Surrogate-model predictions

* CaF2 (Fm-3m), interstitial vanadium diffusion, fluorite-type, neutral charge state: surrogate r2SCAN meta-GGA migration barrier 1.22 eV
* 3C-SiC, H interstitial paired with Sb on the Si site: estimated HSE06 hybrid DFT association energy for neutral defects (energy cost of separating the pair) 1.62 eV
* monoclinic ZrO2 (P21/c), Cl on O's site next to Hf on Zr's site: ML-HSE06 hybrid DFT association energy for neutral defects (energy cost of separating the pair) 0.09 eV
* wurtzite BeO (P6_3mc), Re on the Be site paired with Ga on the Be site: ML-estimated HSE06 hybrid DFT association energy for (Ga_Be–Re_Be)^× from Ga_Be^• + Re_Be′ (energy cost of separating the pair) 1.47 eV
* β-Ga2O3 (C2/m), Fe interstitial paired with Zn on the Ga site: ML-predicted HSE06 hybrid DFT (remark: shallow levels aren't counted) (+1/0) defect level above the top of the valence band 2.62 eV
* rhombohedral LaAlO3 (R-3c), Na on Al's site next to a vacancy of La: surrogate HSE06 hybrid DFT (remark: shallow levels aren't counted) (-1/-2) defect level above the top of the valence band 1.01 eV
* alpha-quartz GeO2 (P3121), Li on Ge's site next to W on Ge's site: surrogate HSE06 hybrid DFT association energy for (Li_Ge–W_Ge)^•• from Li_Ge^× + W_Ge^•• (energy cost of separating the pair) 1.3 eV
* quartz (SiO2) (P3_221), N interstitial paired with a Be interstitial: surrogate HSE06 hybrid DFT association energy for (Be_i–N_i)′ from Be_i^× + N_i′ (energy cost of separating the pair) 0.92 eV
* diamond cubic Si (Fd-3m), Be-vacancy complex: ML-HSE06 hybrid DFT (remark: shallow levels aren't counted) (0/-1) defect level above the top of the valence band 0.62 eV
* monoclinic HfO2 (P21/c), Sc on Hf's site next to interstitial Co: surrogate HSE06 hybrid DFT association energy for Fermi energy at mid-gap (energy cost of separating the pair) 0.74 eV
* Ge (Fd-3m), interstitial Ti diffusion, diamond-cubic, 4+ charge state: ML-predicted r2SCAN meta-GGA migration barrier 1.1 eV
* cubic diamond (C), Cu interstitial paired with a monovacancy: ML-predicted HSE06 hybrid DFT association energy for neutral defects (energy cost of separating the pair) 7.04 eV
* 2H-MoS2 (P6_3/mmc), Cr interstitial paired with C on the S site: estimated HSE06 hybrid DFT association energy for Fermi energy at mid-gap (energy cost of separating the pair) 2.14 eV
* BN (P6_3/mmc), interstitial Y diffusion, hexagonal, 3+ charge state: estimated r2SCAN meta-GGA migration barrier 0.79 eV
* zinc-blende GaAs (F-43m), La on Ga's site next to Zr on Ga's site: ML-predicted HSE06 hybrid DFT association energy for (La_Ga–Zr_Ga)^• from La_Ga^× + Zr_Ga^• (energy cost of separating the pair) 0.05 eV
* MgO (Fm-3m), Mn interstitial paired with Cd on the Mg site: surrogate HSE06 hybrid DFT association energy for (Cd_Mg–Mn_i)^•• from Cd_Mg^× + Mn_i^•• (energy cost of separating the pair) 0.27 eV